ML estimates (not calculations):

ML-r2SCAN+rVV10 with HSE06 band edges predicts that the Va_O defect in BiHO₆Ru₂ [Cc] (remark: further charges may be stable) has a (0/1+) charge transition level above the VBM of 1.13 eV.
ML-hybrid DFT (HSE06) predicts that the Mn_La defect in La₃O₃Sb [C2/m] (remark: further charges may be stable) has a (0/1+) charge transition level above the VBM of 0.01 eV.
ML-hybrid DFT (HSE06) predicts that the Va_O defect in O [Fd-3m] (remark: further charges may be stable) has a (0/1+) charge transition level above the VBM of 1.00 eV.
ML-hybrid DFT (HSE06) predicts that the As_S defect in BaS₂ [C2/c] (remark: further charges may be stable) has a (0/1+) charge transition level above the VBM of 0.66 eV.
ML-r2SCAN with HSE06 band edges predicts that interstitial H in MgSeO4 [Cmcm] (remark: further charges may be stable) has a (0/1+) charge transition level above the VBM of 3.56 eV.
ML-DD-RSH-CAM predicts that the F_O defect in Ba₃O₅Si [I4/mcm] (remark: further charges may be stable) has a (0/1+) charge transition level above the VBM of 6.10 eV.
ML-r2SCAN+rVV10 with HSE06 band edges predicts that the Fe_Ge defect in ordered Sn₀.₁₂₅Ge₀.₈₇₅Te [R3m] (remark: further charges may be stable) has a (0/1+) charge transition level above the VBM of 0.01 eV.
ML-r2SCAN+rVV10 with HSE06 band edges gives the Al_Sc defect in Sc₂Se₄Zn [Fd-3m] (remark: further charges may be stable) a (0/1+) charge transition level above the VBM of 0.01 eV.
ML-hybrid DFT (HSE06) predicts that the Sc_Au defect in AuS₃ScSn [Cmcm] (remark: further charges may be stable) has a (0/1+) charge transition level above the VBM of 1.01 eV.
ML-DD-RSH-CAM predicts that the Hf_Y defect in Cu₃O₃Y [Pccn] (remark: further charges may be stable) has a (0/1+) charge transition level above the VBM of 2.86 eV.
ML-r2SCAN with HSE06 band edges gives the La_Mn defect in Ca₄Mn₉O₂₂P₅ [Fm-3m] (remark: further charges may be stable) a (0/1+) charge transition level above the VBM of 3.53 eV.
ML-DD-RSH-CAM predicts that the Caᵢ defect in C₂CaO₆Th [C2/m] (remark: further charges may be stable) has a (0/1+) charge transition level above the VBM of 5.56 eV.
ML-hybrid DFT (HSE06) gives N on O's site in Mg14MnFeO16 [P4/mmm] (remark: further charges may be stable) a (0/1+) charge transition level above the VBM of 0.32 eV.
ML-r2SCAN with HSE06 band edges predicts that the Br_F defect in F₄Zr [P2₁/c] (remark: further charges may be stable) has a (0/1+) charge transition level above the VBM of 2.52 eV.
ML-DD-RSH-CAM gives the P_Sc defect in Cu₂GaO₄Sc [P-3m1] (remark: further charges may be stable) a (0/1+) charge transition level above the VBM of 2.63 eV.
ML-PBE0 predicts that the Bi_Si defect in O₂Si [P3₂21] (remark: further charges may be stable) has a (0/1+) charge transition level above the VBM of 3.45 eV.
ML-DD-RSH-CAM gives Al on O's site in Li2CaGeO4 [I-42m] (remark: further charges may be stable) a (0/1+) charge transition level above the VBM of 5.41 eV.
ML-r2SCAN with HSE06 band edges gives interstitial In in SnIn2S4 [Fd-3m] (remark: further charges may be stable) a (0/1+) charge transition level above the VBM of 1.24 eV.
ML-r2SCAN+rVV10 with HSE06 band edges predicts that the Ni_Mg defect in Al₂MgSe₄ [R-3m] (remark: further charges may be stable) has a (0/1+) charge transition level above the VBM of 0.34 eV.
ML-hybrid DFT (HSE06) predicts that F on O's site in CuVO3 [R-3] (remark: further charges may be stable) has a (0/1+) charge transition level above the VBM of 0.59 eV.
ML-hybrid DFT (HSE06) predicts that the La_Hg defect in wurtzite-stannite Cu₂HgSe₄Si (remark: further charges may be stable) has a (0/1+) charge transition level above the VBM of 1.05 eV.
ML-r2SCAN+rVV10 with HSE06 band edges gives the Va_Th defect in Ba₂Se₄Th [Pbam] (remark: further charges may be stable) a (0/1+) charge transition level above the VBM of 0.68 eV.
ML-hybrid DFT (HSE06) gives the Si_Al defect in AlN [P6₃mc] (remark: further charges may be stable) a (0/1+) charge transition level above the VBM of 5.41 eV.
ML-hybrid DFT (HSE06) gives the Moᵢ defect in MoO₄Sr [I4₁/a] (remark: further charges may be stable) a (0/1+) charge transition level above the VBM of 4.00 eV.
ML-r2SCAN with HSE06 band edges predicts that the In_Mo defect in InMo₃O₈Rb [P3m1] (remark: further charges may be stable) has a (0/1+) charge transition level above the VBM of 1.16 eV.
ML-r2SCAN with HSE06 band edges gives the La_Sr defect in BaO₃Sr₂ [Immm] (remark: further charges may be stable) a (0/1+) charge transition level above the VBM of 3.94 eV.
ML-r2SCAN with HSE06 band edges predicts that the In_Cd defect in CdCsPbRb [P2₁/m] (remark: further charges may be stable) has a (0/1+) charge transition level above the VBM of 0.40 eV.
ML-r2SCAN with HSE06 band edges gives the Oᵢ defect in B₂Ca₂InO₈Sc [P-1] (remark: further charges may be stable) a (0/1+) charge transition level above the VBM of 0.95 eV.
ML-r2SCAN with HSE06 band edges predicts that interstitial Li in MgSnN2 [I-42d] (remark: further charges may be stable) has a (0/1+) charge transition level above the VBM of 2.15 eV.
ML-r2SCAN with HSE06 band edges gives the Liᵢ defect in CaCu₂O₄ [I4₁/a] (remark: further charges may be stable) a (0/1+) charge transition level above the VBM of 2.11 eV.
ML-r2SCAN+rVV10 with HSE06 band edges predicts that interstitial H in BaAg2GeSe4 [I222] (remark: further charges may be stable) has a (0/1+) charge transition level above the VBM of 0.08 eV.
ML-r2SCAN with HSE06 band edges gives Mo on As's site in FeAs2 [Pnnm] (remark: further charges may be stable) a (0/1+) charge transition level above the VBM of 0.69 eV.